Formula; Theory; Remark; ΔE_c (Hf0.6Ta0.4O1.6N0.4 relative to Si) [eV]
amorphous Hf0.6Ta0.4O1.6N0.4/Si stack; ML-r2SCAN with hybrid band edges; "a learned potential made the glass; this method failed a lab check"; 0.65